Machine-learning estimates (not calculations)

ML-r2SCAN run on Fe4Sc2O9(01-13) surface in P-3c1 finished: surface energy σ = 1.30 J/m2
ML-r2SCAN run on Ca2Pt4Al3(150) surface in Cmce finished: surface energy σ = 1.27 J/m2
ML-r2SCAN+rVV10 run on ordered Zr1.5Ti1.5Zn2Cd2(101) surface in P4mm finished: surface energy σ = 1.79 J/m2
ML-r2SCAN+rVV10 run on AlVSe4 in I222, (110) surface finished: surface energy σ = 0.14 J/m2
ML-r2SCAN+rVV10 run on NaCuTiSe3(30-1) surface in P2_1/m finished: surface energy σ = 0.44 J/m2
ML-r2SCAN run on ordered Hf0.5Zr2.5Si2(121) surface in P4/m finished: surface energy σ = 2.08 J/m2
ML-r2SCAN run on K2MgCl4(107) surface in I4/mmm finished: surface energy σ = 0.21 J/m2
ML-r2SCAN run on YCu4Pd3Au2(10-1) surface in P2_1/c finished: surface energy σ = 1.39 J/m2